Output of a DFT surrogate for possibly hypothetical materials (not first-principles results)

Q: What does ML-HSE06 on a learned potential's paths give for Ca_i migration in CaAlSbS (R3m) (ion charge: 2, path: the easiest)?
A: The diffusion barrier is 0.7 eV.

Task: estimate the ML-r²SCAN on a learned potential's paths result for migration of the vanadium vacancy in LaV (P-6m2) (path: the easiest).
Answer: diffusion barrier 0.8 eV

Task: estimate the ML-r²SCAN on a learned potential's paths result for migration of the F vacancy in Rb2MgZnF6 (Fm-3m) (ion charge: 1, path: the easiest).
Answer: diffusion barrier 0.4 eV

Q: What does ML-r²SCAN on a learned potential's paths give for Si migration by the interstitial mechanism in Si5ScGa4 (P4/mmm) (path: the easiest)?
A: The diffusion barrier is 0.4 eV.

Q: What does ML-r²SCAN on a learned potential's paths give for migration of the Sr vacancy in Sr6Bi2Ga12O27 (R3) (ion charge: 2, path: the easiest)?
A: The diffusion barrier is 1.8 eV.

Task: estimate the ML-r²SCAN on a learned potential's paths result for migration of the O vacancy in TeSeO4 (Pmmn) (ion charge: -2, path: the easiest).
Answer: diffusion barrier 0.5 eV

Task: estimate the ML-r²SCAN+U on a learned potential's paths result for migration of the O vacancy in Cu2RuO6 (P-1) (ion charge: -2, path: the easiest).
Answer: diffusion barrier 0.8 eV

Q: What does ML-r²SCAN on a learned potential's paths give for Ti migration by the interstitial mechanism in Ti3GeC2 (P63/mmc) (path: the easiest)?
A: The diffusion barrier is 1.5 eV.